Rough figures, taken from calculations and perturbed at random

Formula & Case & Method & E_bind for Nb_Hf× + Sr_Hf′′ → (Nb_Hf-Sr_Hf)′′ (positive if bound) [eV] \\
\hline
m-HfO2 & Nb incorporated on the Hf sublattice paired with Sr incorporated on the Hf sublattice & approximate HSE & 0.44 \\